Neural-network predictions for possibly hypothetical materials.

## chromium platinum germanide (Cr2PtGe) (space group Fm-3m), (331) surface
ML-r²SCAN results
work function: 4.38 eV

## NdPt2Ge2 (space group P4/nmm), (001) surface
ML-r²SCAN results
work function: 3.92 eV

## NaCdSb (space group P4/nmm), (103) surface
ML-r²SCAN results
work function: 3.68 eV

## barium iron boride (BaFeB) (space group P4/nmm), (110) surface
ML-r²SCAN results
work function: 2.46 eV